Surrogate-model predictions

{"compound": "interface between Ru (0001) and Si-terminated Mo3Si (110) (A15 type)", "method": "ML-estimated r²SCAN+rVV10", "remark": "this method has passed no lab check, and failed one on pairs that react", "work of separation [J/m²]": 4.56}
{"compound": "Nb3Te4 (10-10) on CuInSe2 (103)", "method": "ML-estimated r²SCAN+rVV10", "remark": "this method failed a lab check: work of separation", "work of separation [J/m²]": 1.08}
{"compound": "Pnma ZrGe(001) on Pmmn TaNi3(010)", "method": "ML-estimated r²SCAN+rVV10", "work of separation [J/m²]": 3.58}
{"compound": "Zr2Ni (110) on Sm (0001)", "method": "ML-estimated r²SCAN+rVV10", "work of separation [J/m²]": 2.84}
{"compound": "HfGeO4 (112) on HfSiO4 (100)", "method": "ML-estimated r²SCAN+rVV10", "work of separation [J/m²]": 2.2}
{"compound": "hexagonal C (0001) on Si2N2O (010)", "method": "ML-estimated r²SCAN+rVV10", "remark": "this method failed a lab check: work of separation", "work of separation [J/m²]": 0.32}
{"compound": "Ni2Ge (001) on Ca2Ge (001)", "method": "ML-estimated r²SCAN+rVV10", "remark": "this method failed a lab check: work of separation", "work of separation [J/m²]": 2.38}
{"compound": "ZnSe (111)A on BaS3 (100)", "method": "ML-estimated r²SCAN+rVV10", "work of separation [J/m²]": 0.71}
{"compound": "Fddd TiGe2(111) on Cmcm Pd3Te2(010)", "method": "ML-estimated r²SCAN+rVV10", "work of separation [J/m²]": 1.93}
{"compound": "Au (111) on CuAu (101)", "method": "ML-estimated r²SCAN+rVV10", "work of separation [J/m²]": 2.49}
{"compound": "Ni3C (10-14) on Mn2Au (103)", "method": "ML-estimated r²SCAN+rVV10", "work of separation [J/m²]": 3.38}
{"compound": "Li (110) on PaN (100)", "method": "ML-estimated r²SCAN+rVV10", "work of separation [J/m²]": 1.32}
{"compound": "Fm-3m Cu(111) on P42/mnm GeO2(101)", "method": "ML-estimated r²SCAN+rVV10", "remark": "this method failed a lab check: work of separation", "work of separation [J/m²]": 1.52}
{"compound": "Be(0001) on Si3N4(10−10) (β-silicon nitride structure)", "method": "ML-estimated r²SCAN+rVV10", "remark": "this method failed its lab check", "work of separation [J/m²]": 2.07}
{"compound": "tetragonal MoO2 (101) on LaRh2 (111)", "method": "ML-estimated r²SCAN+rVV10", "work of separation [J/m²]": 2.78}
{"compound": "I4/mmm ZrAl3(101) on Pnnm InS(010)", "method": "ML-estimated r²SCAN+rVV10", "remark": "this method failed a lab check: work of separation", "work of separation [J/m²]": 2.09}
{"compound": "ScNi2 (111) on cubic SrZrO3 (110)", "method": "ML-estimated r²SCAN+rVV10", "remark": "this method failed a lab check: work of separation", "work of separation [J/m²]": 1.98}
{"compound": "Ni2Ge (100) on RbSmO2 (10-14)", "method": "ML-estimated r²SCAN+rVV10", "remark": "this method failed a lab check: work of separation", "work of separation [J/m²]": 1.25}
{"compound": "Y3Ge4 (001) on Rb2PtS2 (011)", "method": "ML-estimated r²SCAN+rVV10", "remark": "this method failed a lab check: work of separation", "work of separation [J/m²]": 0.59}
{"compound": "MgPd (100) on TiB2 (10-11)", "method": "ML-estimated r²SCAN+rVV10", "work of separation [J/m²]": 3.05}
{"compound": "Pm-3m NdB6(111) on P4/nmm PrOI(001)", "method": "ML-estimated r²SCAN+rVV10", "remark": "this method failed a lab check: work of separation", "work of separation [J/m²]": 0.29}
{"compound": "YRh2 (100) on trigonal La2O3 (01-11)", "method": "ML-estimated r²SCAN+rVV10", "remark": "this method failed a lab check: work of separation", "work of separation [J/m²]": 1.47}
{"compound": "Pm-3m LaB6(111) on P63/mmc K3Bi(0001)", "method": "ML-estimated r²SCAN+rVV10", "remark": "this method failed a lab check: work of separation", "work of separation [J/m²]": 1.01}
{"compound": "Na (111) on Cu (100)", "method": "ML-estimated r²SCAN+rVV10", "work of separation [J/m²]": 1.23}
{"compound": "Ta2AlC (0001) on VB (010)", "method": "ML-estimated r²SCAN+rVV10", "work of separation [J/m²]": 6.22}
{"compound": "Na (110) on FeB (110)", "method": "ML-estimated r²SCAN+rVV10", "work of separation [J/m²]": 1.29}
{"compound": "Pm-3m HoHg(111) on P63mc Ru7B3(11-20)", "method": "ML-estimated r²SCAN+rVV10", "work of separation [J/m²]": 3.82}
{"compound": "Fd-3m HfMo2(111) on I-42m V3S(101)", "method": "ML-estimated r²SCAN+rVV10", "work of separation [J/m²]": 4.64}
{"compound": "Th (111) on Cu (111)", "method": "ML-estimated r²SCAN+rVV10", "work of separation [J/m²]": 3.03}
{"compound": "Ti2GaC (10-10) on LaCuO3 (10-14)", "method": "ML-estimated r²SCAN+rVV10", "work of separation [J/m²]": 3}
{"compound": "Pnma MoO3(100) on R-3m Th3N4(01-15)", "method": "ML-estimated r²SCAN+rVV10", "work of separation [J/m²]": 1.57}
{"compound": "LaZn5 (10-10) on CaHBr (001)", "method": "ML-estimated r²SCAN+rVV10", "remark": "this method failed a lab check: work of separation", "work of separation [J/m²]": 0.37}